Estimated by a model fitted to DFT

With surrogate HSE06, we obtain for a substitutional tantalum impurity at the hafnium site paired with a substitutional calcium impurity at the hafnium site (TaHf–CaHf) in hafnium dioxide (HfO2) (Pca21, #29) (remark: shallow levels aren't counted) a (2−/4−) charge transition level above the VBM of 5.53 eV.